Q: What does ML-r2SCAN with HSE06's shift give for amorphous In66As18Zn10Al6 oxide (remark: a learned potential made the glass; this method failed a lab check)?
A: The real part of the refractive index at 633 nm is 2.03.

Task: estimate the ML-r2SCAN with HSE06's shift result for amorphous Ti55Hf29Al16 oxide (remark: a learned potential made the glass; this method failed a lab check).
Answer: real part of the refractive index at 633 nm 2.21

Q: What does ML-r2SCAN with HSE06's shift give for amorphous Zr23.6Y10.6Hf3.8O44.6N17.4 (remark: a learned potential made the glass; this method failed a lab check)?
A: The real part of the refractive index at 633 nm is 2.34.

Task: estimate the ML-r2SCAN with HSE06's shift result for amorphous Al52Co48 oxide (remark: a learned potential made the glass; this method failed a lab check).
Answer: real part of the refractive index at 633 nm 1.88

Task: estimate the ML-r2SCAN with HSE06's shift result for amorphous Hf30.8Mg8.2Al2.1O30.6N28.3 (remark: a learned potential made the glass; this method failed a lab check).
Answer: real part of the refractive index at 633 nm 2.36

Q: What does ML-r2SCAN with HSE06's shift give for amorphous SiC0.29N0.323 (ρ = 2.495 g/cm³) (remark: a learned potential made the glass; this method failed a lab check)?
A: The real part of the refractive index at 633 nm is 3.2.

Task: estimate the ML-r2SCAN with HSE06's shift result for amorphous Zr82La12Si6 oxide (remark: a learned potential made the glass; this method failed a lab check).
Answer: real part of the refractive index at 633 nm 2.14

Q: What does ML-r2SCAN with HSE06's shift give for amorphous Na41Zr24Hf22Co13 oxide (remark: a learned potential made the glass; this method failed a lab check)?
A: The real part of the refractive index at 633 nm is 1.92.

Task: estimate the ML-r2SCAN with HSE06's shift result for amorphous Si23.3B7.6K7.3O61.8 (remark: a learned potential made the glass; this method failed a lab check).
Answer: real part of the refractive index at 633 nm 1.46

Q: What does ML-r2SCAN with HSE06's shift give for amorphous Ta78Ba22 oxide (remark: a learned potential made the glass; this method failed a lab check)?
A: The real part of the refractive index at 633 nm is 2.01.

Q: What does ML-r2SCAN with HSE06's shift give for amorphous lanthanum-nitrogen-hydrogen (54 at.% La, 7 at.% N and 39 at.% H, ρ = 2.156 g/cm³) (remark: a learned potential made the glass; this method failed a lab check)?
A: The real part of the refractive index at 633 nm is 2.36.

Q: What does ML-r2SCAN with HSE06's shift give for amorphous La22.9Na17.5Mg8.3O51.3 (remark: a learned potential made the glass; this method failed a lab check)?
A: The real part of the refractive index at 633 nm is 1.93.

Task: estimate the ML-r2SCAN with HSE06's shift result for amorphous Zn32.2Hf8.4Sn3.5O55.9 (remark: a learned potential made the glass; this method failed a lab check).
Answer: real part of the refractive index at 633 nm 2.03

Q: What does ML-r2SCAN with HSE06's shift give for amorphous Hf23.5La13.8Si3.2O29.7N29.7 (remark: a learned potential made the glass; this method failed a lab check)?
A: The real part of the refractive index at 633 nm is 2.38.

Task: estimate the ML-r2SCAN with HSE06's shift result for amorphous Zr0.48Ta0.27Hf0.25O2.13 (remark: a learned potential made the glass; this method failed a lab check).
Answer: real part of the refractive index at 633 nm 2.16

Q: What does ML-r2SCAN with HSE06's shift give for amorphous Si31.3Ba4.8Al2B1.6O35.6N24.7 (remark: a learned potential made the glass; this method failed a lab check)?
A: The real part of the refractive index at 633 nm is 1.73.

Q: What does ML-r2SCAN with HSE06's shift give for amorphous zirconium-carbon-nitrogen-hydrogen (58 at.% Zr, 15 at.% C, 9 at.% N and 18 at.% H, ρ = 2.603 g/cm³) (remark: a learned potential made the glass; this method failed a lab check)?
A: The real part of the refractive index at 633 nm is 2.7.

Task: estimate the ML-r2SCAN with HSE06's shift result for amorphous Sc17.2La15.2Al7.6O60 (remark: a learned potential made the glass; this method failed a lab check).
Answer: real part of the refractive index at 633 nm 2.02

Q: What does ML-r2SCAN with HSE06's shift give for amorphous La64Nb36 oxide (remark: a learned potential made the glass; this method failed a lab check)?
A: The real part of the refractive index at 633 nm is 2.09.

Task: estimate the ML-r2SCAN with HSE06's shift result for amorphous La13.5Sn10.1Y5.5W5.5O65.3 (remark: a learned potential made the glass; this method failed a lab check).
Answer: real part of the refractive index at 633 nm 2.03

Task: estimate the ML-r2SCAN with HSE06's shift result for amorphous Ta24.3Sr4.3Hf2.2O69.3 (remark: a learned potential made the glass; this method failed a lab check).
Answer: real part of the refractive index at 633 nm 2.05

Q: What does ML-r2SCAN with HSE06's shift give for amorphous Zn27.3Ga13.6In4.5O54.5 (remark: a learned potential made the glass; this method failed a lab check)?
A: The real part of the refractive index at 633 nm is 2.01.

Q: What does ML-r2SCAN with HSE06's shift give for amorphous In16.3Ge9.6Sn5.5Ga5.5O63 (remark: a learned potential made the glass; this method failed a lab check)?
A: The real part of the refractive index at 633 nm is 1.99.

Task: estimate the ML-r2SCAN with HSE06's shift result for amorphous Zn54Sn31Ga15 oxide (remark: a learned potential made the glass; this method failed a lab check).
Answer: real part of the refractive index at 633 nm 2.04

Q: What does ML-r2SCAN with HSE06's shift give for amorphous Al20.7Ta16.3O45.4N17.6 (remark: a learned potential made the glass; this method failed a lab check)?
A: The real part of the refractive index at 633 nm is 2.09.

Q: What does ML-r2SCAN with HSE06's shift give for amorphous Hf76Si24 oxide (remark: a learned potential made the glass; this method failed a lab check)?
A: The real part of the refractive index at 633 nm is 1.95.

Q: What does ML-r2SCAN with HSE06's shift give for amorphous Ca24.5Si18.5O47.9N9.1 (remark: a learned potential made the glass; this method failed a lab check)?
A: The real part of the refractive index at 633 nm is 1.75.

Q: What does ML-r2SCAN with HSE06's shift give for amorphous Sn0.54Zn0.23In0.15Nb0.08O1.74 (remark: a learned potential made the glass; this method failed a lab check)?
A: The real part of the refractive index at 633 nm is 2.08.

Q: What does ML-r2SCAN with HSE06's shift give for amorphous Si77Ca16B7 oxide (remark: a learned potential made the glass; this method failed a lab check)?
A: The real part of the refractive index at 633 nm is 1.52.

Q: What does ML-r2SCAN with HSE06's shift give for amorphous Mg87Fe9Ta4 oxide (remark: a learned potential made the glass; this method failed a lab check)?
A: The real part of the refractive index at 633 nm is 1.77.

Task: estimate the ML-r2SCAN with HSE06's shift result for amorphous Ta20.6Si6Hf3.3O70.1 (remark: a learned potential made the glass; this method failed a lab check).
Answer: real part of the refractive index at 633 nm 1.97

Q: What does ML-r2SCAN with HSE06's shift give for amorphous Al38Y7.8O25.5N28.8 (remark: a learned potential made the glass; this method failed a lab check)?
A: The real part of the refractive index at 633 nm is 1.99.